{"compound": "Pd₂KSe₃", "space_group": "P31m", "system": "at a temperature of 300 K", "method": "ML-r2SCAN+rVV10", "heat capacity weighted anharmonic linewidth percent of frequency": 1.91}
{"compound": "KBHP₃O₁₀", "space_group": "P1̄", "method": "ML-r2SCAN", "electron polaron binding [meV]": 199}
{"compound": "Y₄La₃SrSi₁₁", "space_group": "Amm2", "method": "ML-r2SCAN", "absorption of a small sphere in water (700 to 1350 nm) [μm²/μm³]": 5.29}
{"compound": "Hg₂NiPd₃", "space_group": "Cmmm", "method": "ML-r2SCAN", "cohesive energy [eV/atom]": 3.12}